Estimates from a network trained on simulations

formula & symmetry & case & theory & remark & result \\
\hline
monoclinic ScV$_{3}$O$_{9}$ & #4 & - & ML-r2SCAN meta-GGA & - & average LTC at 300 K excluding isotope scattering, from r2SCAN Boltzmann transport calculations 1.5 W/m·K \\
orthorhombic Ba$_{6}$Ag$_{5}$ (010) & #63 & - & ML-GGA-PBEsol & - & electron work function 2.4 eV \\
amorphous Se-Ge-As (31 at.% Ge and 10 at.% As, balance Se) & - & - & ML-HSE06 hybrid DFT & a learned potential made the glass & predicted E$_{g}$ excluding tail states 2.1 eV \\
amorphous Al-Ta-Si-O (cation ratio Al:Ta:Si = 83:11:6) & - & - & ML-r²SCAN+rVV10 & a learned potential made the glass & density (d) 3.9 g/cm³ \\
Ni3Au on amorphous HfSiO4 & - & - & ML-r2SCAN meta-GGA & a learned potential made the glass & rigid work of separation 0.6 J m-2 \\
Ti$_{3}$Sn/amorphous Al$_{2}$O$_{3}$ stack & - & - & ML-r2SCAN meta-GGA & a learned potential made the glass; this method failed a lab check & metal gate effective work function 3.9 eV \\
tetragonal PbLa$_{4}$SnS$_{8}$ & #82 & Li replacing Pb & ML-r²SCAN+rVV10 with HSE06 band edges & further charges may be stable & (1−/0) defect level above the top of the valence band 0.2 eV \\
P63mc MoN(10-10) on F-43m GaAs(100) & - & - & ML-r²SCAN+rVV10 & this method failed a lab check & interface separation energy 1.9 J m-2 \\
orthorhombic As$_{3}$N$_{2}$O$_{5}$F$_{9}$ & #74 & - & ML-r²SCAN+rVV10 & - & shear modulus G 8 GPa \\
bcc Ta(100)/4H SiC(11$\bar{2}$0) & - & - & ML-r²SCAN+rVV10 with HSE06 band edges & this method failed a lab check & n-type Schottky barrier 1.5 eV \\
amorphous S43As6Se51 & - & - & ML-r²SCAN+rVV10 & a learned potential made the glass & Young's modulus E 11 GPa \\
tetragonal CaCuSF & #129 & - & ML-r2SCAN meta-GGA & - & electronic dielectric permittivity ε$_{el}$ (r2SCAN meta-GGA) 5.1 \\
orthorhombic ZnCrON & #26 & - & ML-evGW0 & - & predicted bandgap 1.2 eV \\
AlYO2(O2) & P21/m & (11-2) surface & ML-r2SCAN meta-GGA & - & surface energy per unit area 1.1 J m-2 \\
amorphous Se-Sb-Te (25 at.% Sb and 9 at.% Te, balance Se) & - & - & ML-HSE06 hybrid DFT & a learned potential made the glass & predicted E$_{g}$ excluding tail states 1.3 eV \\
C2/c LaNbO4(22-1) on I41/amd LuPO4(100) & - & - & ML-r²SCAN+rVV10 with HSE06 band edges & - & E$_{v}$(LaNbO$_{4}$) - E$_{v}$(LuPO$_{4}$) 0.6 eV \\